ML-r2SCAN+rVV10 predicts that a hexagonal HfB₂(10-11)/hexagonal Mg(0001) stack (remark: this method failed a lab check) has a work of separation W_sep of 2.18 J m-2.

ML-DFT (r2SCAN) predicts that a (011)-oriented surface of orthorhombic Sr₂NiSmO₄F in Ima2 has a specific surface energy of 0.96 J m-2.